Machine-learning estimates for real and hypothetical materials (not calculations).

compound  method  remark  result
β-AlGaO3–β-AlIn0.5Ga0.5O3 heterointerface, (001) orientation, at the in-plane lattice constant of β-Al0.5Ga1.5O3  an ML model of a dielectric-dependent hybrid+SOC  this method failed a lab check  CBO (β-AlIn0.5Ga0.5O3 − β-AlGaO3) -0.85 eV
lanthanum scandate–strontium stannate heterointerface, (001) orientation, at the in-plane lattice constant of SrTiO3  an ML model of a dielectric-dependent hybrid+SOC  this method failed a lab check  CBO (SrSnO3 − LaScO3) -2.39 eV
β-Al0.75In0.5Ga0.75O3/β-Al0.75In0.25GaO3 on β-AlIn0.25Ga0.75O3(001)  an ML model of a dielectric-dependent hybrid+SOC  this method failed a lab check  CBO (β-Al0.75In0.25GaO3 − β-Al0.75In0.5Ga0.75O3) 0.42 eV
potassium niobate–La0.5Y0.5LuO3 heterointerface, (001) orientation, at the in-plane lattice constant of YScO3  an ML model of a dielectric-dependent hybrid+SOC  this method failed a lab check  CBO (La0.5Y0.5LuO3 − KNbO3) 3.95 eV
β-Ga2O3/β-Al0.25Ga1.75O3 on β-Al0.5Ga1.5O3(001)  an ML model of a dielectric-dependent hybrid+SOC  this method failed a lab check  CBO (β-Al0.25Ga1.75O3 − β-Ga2O3) 0.20 eV
La0.5Bi0.5ScO3–lanthanum scandate heterointerface, (001) orientation, at the in-plane lattice constant of BaTiO3  an ML model of a dielectric-dependent hybrid+SOC  this method failed a lab check  CBO (LaScO3 − La0.5Bi0.5ScO3) 1.53 eV
barium stannate–Ba0.5Pb0.5SnO3 heterointerface, (001) orientation, at the in-plane lattice constant of BiLuO3  an ML model of a dielectric-dependent hybrid+SOC  this method failed a lab check  CBO (Ba0.5Pb0.5SnO3 − BaSnO3) 0.25 eV
calcium hafnate–PbZr0.75Sn0.25O3 heterointerface, (001) orientation, at the in-plane lattice constant of SrSn0.25Ti0.75O3  an ML model of a dielectric-dependent hybrid+SOC  this method failed a lab check  CBO (PbZr0.75Sn0.25O3 − CaHfO3) -2.44 eV